Approximate values from a learned model for possibly hypothetical materials (not first-principles results).

Crystal & Space group & Method & Elastic constant (C44) [GPa] \\
\hline
TlBeCrS3 & Cmcm & ML-r²SCAN & 19 \\
triclinic Co₈H₅Mn₂SiO₈ & No. 2 & ML-r2SCAN+rVV10 & 37 \\